Estimates for ideal, clean interfaces

| Formula | Method | Remark | Work of separation [J/m²] |
|---|---|---|---|
| hexagonal PtSb(10-10) with an orthorhombic VB(111) overlayer | surrogate r²SCAN+rVV10 | - | 2.11 |
| tetragonal NiF2(100) with a trigonal ThCu2P2(10-11) overlayer | surrogate r²SCAN+rVV10 | - | 0.7 |
| tetragonal Sr2ZnN2(001) with an orthorhombic LaScO3(001) overlayer | surrogate r²SCAN+rVV10 | - | 0.75 |
| hexagonal MoN(11-20) with an orthorhombic Cu2GeTe3(121) overlayer | surrogate r²SCAN+rVV10 | - | 2.04 |
| P6/mmm YSi2(10-11) on Cmcm Fe3Al2Si4(001) | surrogate r²SCAN+rVV10 | - | 2.65 |
| cubic PbSe(111) with an orthorhombic Zr2Se(010) overlayer | surrogate r²SCAN+rVV10 | this method failed a lab check: work of separation | 1.61 |
| cubic ZrMo2(111) with a cubic ZrRh3(111) overlayer | surrogate r²SCAN+rVV10 | - | 5.35 |
| tetragonal SrGa4(112) with a monoclinic Ir4Si5(001) overlayer | surrogate r²SCAN+rVV10 | - | 2.34 |
| CsCl-type NdZn(110) with a rhombohedral Sb(0001) overlayer | surrogate r²SCAN+rVV10 | - | 1.38 |
| Ti-terminated Ti5Si3(10−11)–Pb(001) interface | surrogate r²SCAN+rVV10 | this method has passed no lab check, and failed one on pairs that react | 1.91 |
| perovskite CaSnO3(100) with an orthorhombic LaInO3(100) overlayer | surrogate r²SCAN+rVV10 | - | 3.1 |
| cubic HfN(100) with a cubic HoTe(100) overlayer | surrogate r²SCAN+rVV10 | - | 1.26 |